Estimates for ideal, clean interfaces

| formula | method | remark | W_sep [J/m2] |
|---|---|---|---|
| cubic NiAl(111) deposited on hexagonal ScTe(10-13) | ML-predicted r2SCAN+rVV10 | - | 2.69 |
| TiO2(101) [I41/amd] deposited on spinel MgSc2S4(110) | ML-predicted r2SCAN+rVV10 | - | 0.8 |
| fcc Pt(111) deposited on rhombohedral NaBiO3(0001) | ML-predicted r2SCAN+rVV10 | this method failed a lab check: work of separation | 1.3 |
| fcc Al(110) deposited on hcp Os(10-10) | ML-predicted r2SCAN+rVV10 | - | 4.08 |
| tetragonal NbAs(001) deposited on orthorhombic Bi2GeO5(100) | ML-predicted r2SCAN+rVV10 | this method failed a lab check: work of separation | 3.43 |
| hexagonal LaSeF(10-10) deposited on orthorhombic Sb2S3(100) | ML-predicted r2SCAN+rVV10 | - | 0.2 |
| cubic GaSb(100) deposited on cubic InP(100) | ML-predicted r2SCAN+rVV10 | - | 2.53 |
| orthorhombic HfSi(210) deposited on orthorhombic Cd2GeAs4(001) | ML-predicted r2SCAN+rVV10 | this method failed a lab check: work of separation | 1.29 |
| hexagonal Cr2AlC(0001) deposited on orthorhombic GeS(100) | ML-predicted r2SCAN+rVV10 | this method failed a lab check: work of separation | 2.66 |
| Pm-3n Nb3Au(110) on I4/mmm TiGa3(112) | ML-predicted r2SCAN+rVV10 | - | 3.6 |
| L10 MnPt(110) deposited on hexagonal MoS2(0001) | ML-predicted r2SCAN+rVV10 | this method failed a lab check: work of separation | 1.14 |
| hexagonal PdTe(10-10) deposited on orthorhombic ZrPtGe(100) | ML-predicted r2SCAN+rVV10 | - | 3.01 |
| fluorite-type BaF2(110) covered by Ir(111) | ML-predicted r2SCAN+rVV10 | this method failed a lab check: a work of adhesion's change between two substrates | 0.5 |
| hexagonal Co(10-11) deposited on hexagonal MnTe(10-10) | ML-predicted r2SCAN+rVV10 | this method failed a lab check: work of separation | 1.62 |
| cubic Cu3Au(110) deposited on orthorhombic GaO2H(100) | ML-predicted r2SCAN+rVV10 | this method failed a lab check: work of separation | 0.72 |
| orthorhombic Zr2Se(110) deposited on cubic BeSe(110) | ML-predicted r2SCAN+rVV10 | this method failed a lab check: work of separation | 1.39 |